compound, space group, theory, remark, result
Mg3Mn2Zn7, R-3m, ML-r2SCAN, -, Young's modulus 118 GPa
TiMn3Pt12, P4/mmm, ML-r2SCAN, -, "ε″ (interband, 2 eV) 34.4"
Mn3AlCu6Pd10, P4/nmm, ML-r2SCAN, -, reflectivity (450 nm) 56.0 %
SrLaZnSbO6, P21, ML-r2SCAN shifted to the HSE06 gap, -, "E_onset (direct absorption, α = 1/μm) 4.97 eV"
PtCoO2(11−20)/Cr(110) interface, -, ML-r2SCAN+rVV10, this method failed a lab check, "min(W_sep, 2γ_metal) 3.78 J m⁻²"
WGeS4, P-6m2, ML-r2SCAN+rVV10, -, universal anisotropic index 7.9
Ni8Bi2As, C2/m, ML-r2SCAN, -, second-order elastic constant C33 187 GPa
Pb3TiO5, P1, ML-r2SCAN, -, vibrational Helmholtz free energy at 600 K -125 meV per atom